ML estimates (not simulated directly).

## Li4Zn2SiSe4 (space group Pmmn)
ML-HSE results
formation energy: -0.99 eV/atom

## amorphous SiO2/HfO2 with an oxide layer of 75% Rb and 25% Nb
ML-r²SCAN results
remark: a learned potential made the glass; this method failed a lab check; the HfO2 is largely crystalline
threshold shift: -1.645 V

## Mg5Rh2Au (space group Pbam)
ML-r²SCAN results
plasma frequency: 4.16 eV

## Pd3MgAg2 (space group P21/m)
ML-r²SCAN results
plasma frequency: 5.57 eV

## InCuSiAgTeS3 (space group Pmc21)
ML-r²SCAN+rVV10 and PBEsol+U results
electronic permittivity: 9.4

## SrYMg2AgTe5 (space group Pnma)
ML-r²SCAN results
bulk modulus: 41.4 GPa

## Ca2NiWO6 (space group Fm-3m)
ML-r²SCAN+U results
hole mass: 2.15 m_e

## bilayer SnSb2Te4
ML-r²SCAN+rVV10 results
remark: this method failed a lab check
work of separation: 0.326 J/m²

## NaAlAs2O7 (space group P-1), at 300 K
ML-r²SCAN results
isotopically pure lattice thermal conductivity: 2.62 W/(m K)

## LaPd2Bi (space group Pmmn)
ML-HSE results
predicted band gap: 0.00 eV

## film of amorphous AlO1.29N0.14 on GaN
ML-r²SCAN with hybrid band edges results
remark: a learned potential made the glass; this method failed a lab check
electron barrier: 2.37 eV

## RbSc5Te3O14 (space group P1)
ML-r²SCAN+U results
remark: without LO-TO splitting
highest zone-center phonon frequency: 790 cm-1